Machine-learning estimates, not calculations

Zr2Si (101) (I4/mcm) with a ZrN (100) (Fm-3m) overlayer by ML-r2SCAN+rVV10 => work of separation 2.68 J/m²
La2Pd2O5 (100) (P42/m) with a Co2Si (100) (Pnma) overlayer by ML-r2SCAN+rVV10 (remark: this method failed a lab check: work of separation) => work of separation 2 J/m²